formula, symmetry, system, functional, remark, result
barium metaniobate, P-42m, -, ML-DFT-r2SCAN, -, formation energy from the elements -3.08 eV per atom
MoNi6Au, P4/mmm, -, ML-DFT-r2SCAN, -, incompressibility 225 GPa
ZnGa2GeN4, I-42m, Li on Zn's site, ML-DFT-HSE06, further charges may be stable, ε(0/-1) − Ev 0.38 eV
Ir2Ba3Hg2, Cmcm, (010) surface, ML-DFT-r2SCAN, -, workfunction 2.39 eV
TiAg5Hg, P4mm, (113) surface, "ML-BEEF-vdW, on RPBE's structures", -, energy of adsorption Ead of hydrogen at the BEEF-vdW level -0.16 eV
BaLuAgSe3, Cmcm, -, ML-DFT-r2SCAN, -, r2SCAN electronic dielectric constant 6.67
TiNbSe4, P2/m, "neutral vacant Se site, Se-rich", ML-DFT-r2SCAN, -, formation enthalpy 2.14 eV
glassy 85.7SiO2-10.9Sc2O3-3.4Ta2O5 (mol%), -, -, an ML model of a learned potential, -, mass density 2.70 g cm⁻³